Values estimated by a neural network for known or invented materials (not simulated directly)

Formula; Symmetry; Case; Functional; Migration barrier [eV]
AcNaPoSe; I4_1/a; vacancy-mediated actinium self-diffusion, path: the easiest; ML-HSE06 on a learned potential's paths; 1.6
AsInS3; Cm; vacancy-mediated sulfur self-diffusion, ion charge: -2, path: the easiest; ML-HSE06 on a learned potential's paths; 0.8
ZnMn3Rh4; Pmmm; Rh migration by the vacancy mechanism, path: the easiest; ML-r2SCAN on a learned potential's paths; 2.3
CdCuSe2; P-4m2; selenium diffusing interstitially, path: the easiest; ML-HSE06 on a learned potential's paths; 0.4
BeSiP2; P-4m2; Be migration by the vacancy mechanism, charge: 3, path: the easiest; ML-r2SCAN+rVV10 on a learned potential's paths; 2.4
CPTi2; P6_3/mmc; vacancy-mediated titanium self-diffusion, path: the easiest; ML-r2SCAN on a learned potential's paths; 3.0
Cs2InKMgSn3; P2_12_12_1; vacancy-mediated magnesium self-diffusion, path: the easiest; ML-r2SCAN on a learned potential's paths; 0.9
ordered Ga0.5Sc0.5N; P3m1; vacancy-mediated nitrogen self-diffusion, ion charge: -3, path: the easiest; ML-HSE06 on a learned potential's paths; 2.0
chalcopyrite magnesium germanium arsenide; -; magnesium diffusing interstitially, ion charge: 2, path: the easiest; ML-r2SCAN on a learned potential's paths; 0.4
Ba3PtAu; Cmmm; Au migration by the vacancy mechanism, path: the easiest; ML-r2SCAN on a learned potential's paths; 1.3
ordered NaIn0.5Ga0.5Sr2; I-42m; sodium diffusing interstitially, ion charge: 1, path: the easiest; ML-HSE06 on a learned potential's paths; 0.1
LuPd4As2; P42/mnm; Pd migration by the interstitial mechanism, path: the easiest; ML-r2SCAN on a learned potential's paths; 0.4
ruthenium monosilicide; Cmcm; silicon diffusing interstitially, path: the easiest; ML-r2SCAN on a learned potential's paths; 1.0
N4Pr3Y; I-43m; vacancy-mediated nitrogen self-diffusion, ion charge: -3, path: the easiest; ML-r2SCAN on a learned potential's paths; 1.9
Eu4OI6; P63mc; Eu migration by the vacancy mechanism, charge: 2, path: the easiest; ML-HSE06 on a learned potential's paths; 1.8
Ti9In3C2; P-3m1; C migration by the vacancy mechanism, path: the easiest; ML-r2SCAN on a learned potential's paths; 3.4
ordered CdS0.75Se0.25; P-43m; cadmium diffusing interstitially, ion charge: 2, path: the easiest; ML-HSE06 on a learned potential's paths; 0.6
O4Sr2V; I4/mmm; vacancy-mediated oxygen self-diffusion, ion charge: -2, path: the easiest; ML-r2SCAN+U on a learned potential's paths; 0.6
Cu3S4Sb; I-42m; vacancy-mediated copper self-diffusion, path: the easiest; ML-r2SCAN on a learned potential's paths; 0.9
AgAlCr2O8; I-4m2; vacancy-mediated silver self-diffusion, ion charge: 1, path: the easiest; ML-HSE06 on a learned potential's paths; 1.5
barium zirconium selenide; Pnma; vacancy-mediated selenium self-diffusion, path: the easiest; ML-HSE06 on a learned potential's paths; 0.9
CdS; F-43m; Cd migration by the vacancy mechanism, charge: 2, path: the easiest; ML-HSE06 on a learned potential's paths; 0.9
RbOH·H2O; Cmc2_1; vacancy-mediated hydrogen self-diffusion, ion charge: 3, path: the easiest; ML-HSE06 on a learned potential's paths; 0.3
Co6CrFe; P-6m2; chromium diffusing interstitially, path: the easiest; ML-r2SCAN on a learned potential's paths; 0.7